Surrogate-model predictions

Crystal	Method	Remark	Interfacial work of separation [J m-2]
PrCd (100)/ZrB<sub>12</sub> (111)	estimated r2SCAN+rVV10	-	3.98
P63/mmc CaIn2P2(0001) on P-3m1 SrZn2As2(0001)	estimated r2SCAN+rVV10	-	1.2
PdTe<sub>2</sub> (0001)/hexagonal La (0001)	estimated r2SCAN+rVV10	-	2.39
SrPd<sub>5</sub> (10-10)/Ti<sub>3</sub>InN (110)	estimated r2SCAN+rVV10	-	5.05
Ir (111)/IrO<sub>2</sub> (110)	estimated r2SCAN+rVV10	-	2.47
NiSb (10-11)/Na (111)	estimated r2SCAN+rVV10	-	1.35
Au (110)/Pd<sub>3</sub>B (001)	estimated r2SCAN+rVV10	-	2.46
ZrRh<sub>3</sub> (100)/Ba<sub>2</sub>HfS<sub>4</sub> (001)	estimated r2SCAN+rVV10	this method failed a lab check: work of separation	1.67
Ti<sub>5</sub>Si<sub>3</sub> (10-10)/HfRu (110)	estimated r2SCAN+rVV10	-	4.02
NbP (101)/CsBr (110)	estimated r2SCAN+rVV10	this method failed a lab check: work of separation	0.62
V<sub>3</sub>B<sub>2</sub> (110)/Tm (0001)	estimated r2SCAN+rVV10	-	4.1
Mg<sub>2</sub>Sn (111)/GaAs (111)A	estimated r2SCAN+rVV10	-	1.08
ThNi<sub>2</sub> (10-11)/LaMg (100)	estimated r2SCAN+rVV10	-	2.22
F-43m InP(110) on R-3m Bi2GeTe4(0001)	estimated r2SCAN+rVV10	-	0.23
Ru(0001) on MoSi2(001) (molybdenum disilicide structure)	estimated r2SCAN+rVV10	this method has passed no lab check, and failed one on pairs that react	4.68
Mg (10-11)/Ca<sub>3</sub>VN<sub>3</sub> (010)	estimated r2SCAN+rVV10	this method failed a lab check: work of separation	0.84
Ti<sub>2</sub>AlC (0001)/Sr<sub>2</sub>NBr (10-14)	estimated r2SCAN+rVV10	this method failed a lab check: work of separation	0.92
Th (110)/YF<sub>3</sub> (010)	estimated r2SCAN+rVV10	this method failed a lab check: work of separation	0.67
SrAg<sub>5</sub> (0001)/PtSe<sub>2</sub> (0001)	estimated r2SCAN+rVV10	-	1.09
LaCd (110)/ScNiBi (110)	estimated r2SCAN+rVV10	this method failed a lab check: work of separation	1.93
Fm-3m Rh(100) on Im-3m W(111)	estimated r2SCAN+rVV10	-	5.51
Mo<sub>3</sub>Ga (110)/NaBr (100)	estimated r2SCAN+rVV10	this method failed a lab check: work of separation	0.98
V<sub>2</sub>C (111)/V<sub>3</sub>B<sub>4</sub> (001)	estimated r2SCAN+rVV10	-	5.01
Sc (0001)–IrSi (011) interface	estimated r2SCAN+rVV10	this method has passed no lab check, and failed one on pairs that react	4.59